These notes report only estimates from a machine-learned model of what the named methods would give, not calculations or measurements. Some random noise has been added.

For reference, the surrogate DFT-HSE06 binding energy (positive if they attract) (between neutral defects) for a complex of interstitial manganese and a ruthenium dopant on a strontium site in tetragonal strontium titanium trioxide (I4/mcm, #140) is about 3.0 eV.
The surrogate DFT-HSE06 prediction for the pair binding strength (energy by which the neutral pair lies below its separate neutral constituents) of an adsorbed Al atom and the F_Mo substitutional defect in adjacent positions in the single-layer MoTe2 lattice is 3.70 eV.
The entry for the vacancy-Na pair (VW–NaW) in tungstenite (WS2) (P63/mmc, No. 194) records the surrogate DFT-HSE06 complex binding energy (neutral pair from neutral constituents, positive means attraction) as 0.5 eV.
Note on an Au substitutional on Y paired with a Sc interstitial in C-type yttrium(III) oxide: complex binding energy for neutral pair from neutral constituents (positive if bound) with surrogate DFT-HSE06 is about 7.9 eV.
The surrogate DFT-HSE06 number for the binding energy E_b (neutral defects, energy released on pairing) of the complex formed by a C vacancy defect and Cd at the Si position (Vac(C)–Cd(Si)) in 3C-SiC (No. 216) is 4.5 eV.
The binding energy of the complex for neutral pair from neutral constituents (energy released on pairing) obtained with surrogate DFT-HSE06 for the P–vacancy complex (P_Al–V_O) in θ-Al2O3 (#12) is 0.5 eV.
Entry for a scandium–magnesium defect pair (Sc_{i}–Mg_{Ge}) in rutile germanium dioxide: surrogate DFT-HSE06 binding energy of the complex for neutral defects (energy released on pairing) = 5.1 eV.
The predicted complex binding energy (positive = bound) for neutral pair from neutral constituents for a Hf_B-Se_As pair in cubic BAs, using surrogate DFT-HSE06, is 0.8 eV.
In this work, the association energy (neutral pair from neutral constituents, energy released on pairing) for the Ag-Sb pair (Ag_i–Sb_O) in zircon (ZrSiO4) at the surrogate DFT-HSE06 level is 4.1 eV.
Method: surrogate DFT-HSE06; property: binding energy (positive if they attract) (between neutral defects); structure: a Na substitutional on Cu next to interstitial Sc in cuprite Cu2O; value: about 1.39 eV.
In surrogate DFT-HSE06, the pair binding energy (> 0 is attractive) for neutral defects associated with an Agᵢ-As(S) pair in tungstenite (S₂W) (P6₃/mmc, No. 194) is 1.5 eV.
Estimated E_b for neutral defects (positive = bound) for the Na-N pair (Na_{i}–N_{i}) in MgO (surrogate DFT-HSE06): 5.8 eV.
Surrogate DFT-HSE06 binding energy (positive if they attract) (between neutral defects) for a C–Bi defect pair (C_N–Bi_Ga) in wurtzite GaN (P63mc): 3.89 eV.
